# Machine-learning estimates for materials that may not exist

compound; functional; remark; electron barrier [eV]
Ta2Co on Si(001); ML-r2SCAN with HSE06 band edges; this method failed a lab check; 0.50
Ga2AsP(110)/LaCu2 interface; ML-r2SCAN with HSE06 band edges; this method failed a lab check; 1.02
NbO on GaN(0001); ML-r2SCAN with HSE06 band edges; this method failed a lab check; 0.21
Hf2Cu on AlN(0001); ML-r2SCAN with HSE06 band edges; this method failed a lab check; 2.92
6H-SiC(000-1)/ZrOs2 interface; ML-r2SCAN with HSE06 band edges; this method failed a lab check; 1.22
AlN(0001)/Sc3In interface; ML-r2SCAN with HSE06 band edges; this method failed a lab check; 2.78
Ta2Ni on Si(111), with segregated Al; ML-r2SCAN with HSE06 band edges; this method failed a lab check; 0.53
O-terminated diamond(001)/Au3In interface; ML-r2SCAN with HSE06 band edges; this method failed a lab check; 3.08
GaAs(110)/ZrB12 interface; ML-r2SCAN with HSE06 band edges; this method failed a lab check; 0.39
AlN(0001)/La4Rh3 interface; ML-r2SCAN with HSE06 band edges; this method failed a lab check; 2.40
CuZn on AlN(000-1); ML-r2SCAN with HSE06 band edges; this method failed a lab check; 3.40
β-Ga2O3(100)/NbIr3 interface; ML-r2SCAN with HSE06 band edges; this method failed a lab check; 0.71
InAlP2(001)/ScB12 interface; ML-r2SCAN with HSE06 band edges; this method failed a lab check; 0.82
Si(110)/BeCu interface, with interfacial Cl; ML-r2SCAN with HSE06 band edges; this method failed a lab check; 0.39
Ga2AsSb(110)/V2AlC interface; ML-r2SCAN with HSE06 band edges; this method failed a lab check; -0.04
diamond(110)/ScAl3 interface; ML-r2SCAN with HSE06 band edges; this method failed a lab check; 4.29
Ti3Sb on β-Ga2O3(010); ML-r2SCAN with HSE06 band edges; this method failed a lab check; 0.03
LaGe on GaN(0001); ML-r2SCAN with HSE06 band edges; this method failed a lab check; 0.58
Sc3Si5 on diamond(001); ML-r2SCAN with HSE06 band edges; this method failed a lab check; 4.15
MgRh on Ga2AsP(110); ML-r2SCAN with HSE06 band edges; this method failed a lab check; 1.12
Ge(001)/ZrIr2 interface; ML-r2SCAN with HSE06 band edges; this method failed a lab check; 0.43
AlGaN2(000-1)/Ni interface; ML-r2SCAN with HSE06 band edges; this method failed a lab check; 2.24
β-Ga2O3(100)/Ca2In interface; ML-r2SCAN with HSE06 band edges; this method failed a lab check; 0.14
α-Ga2O3(0001)/Sr interface; ML-r2SCAN with HSE06 band edges; this method failed a lab check; -0.07
4H-SiC(0001)/YAu interface; ML-r2SCAN with HSE06 band edges; this method failed a lab check; 1.39
LaOs2 on 4H-SiC(000-1); ML-r2SCAN with HSE06 band edges; this method failed a lab check; 1.54
SiGe(110)/Ta2Co interface; ML-r2SCAN with HSE06 band edges; this method failed a lab check; 0.65
BAs(001)/Hf5Sn3 interface; ML-r2SCAN with HSE06 band edges; this method failed a lab check; 1.12
NbCrN on 4H-SiC(0001); ML-r2SCAN with HSE06 band edges; this method failed a lab check; 1.33
AlGaN2(0001)/Zr3Ga2 interface; ML-r2SCAN with HSE06 band edges; this method failed a lab check; 0.81
TiRe on c-BN(110); ML-r2SCAN with HSE06 band edges; this method failed a lab check; 3.30
AlN(0001)/ScIr interface; ML-r2SCAN with HSE06 band edges; this method failed a lab check; 2.46